Surrogate-model predictions

Formula & Theory & Remark & Ideal work of separation [J m⁻²] \\
\hline
Sc5Ge3(0001) [P63/mcm] deposited on Ag(111) [Fm-3m] & estimated r2SCAN+rVV10 & - & 2.1 \\
P-3m1 Co2AlSi2(0001) on R-3m YOF(01-12) & estimated r2SCAN+rVV10 & this method failed a lab check: work of separation & 1.44 \\
NbAs(001) [I41md] deposited on ScNi2(111) [Fd-3m] & estimated r2SCAN+rVV10 & - & 4.3 \\
NbAu2(10-11) [P6/mmm] deposited on NdPt2(110) [Fd-3m] & estimated r2SCAN+rVV10 & - & 3.17 \\
NiB(010) [Cmcm] deposited on Mo(100) [Im-3m] & estimated r2SCAN+rVV10 & - & 3.95 \\
Mo2N(101) [I41/amd] deposited on V8N(100) [P42/mnm] & estimated r2SCAN+rVV10 & - & 5.56 \\
Ba(110) on TaSi2(0001) (C40 structure) & estimated r2SCAN+rVV10 & this method has passed no lab check, and failed one on pairs that react & 1.99 \\
Nb2Se3(10-1) [P21/m] deposited on Pd(100) [Fm-3m] & estimated r2SCAN+rVV10 & - & 1.82 \\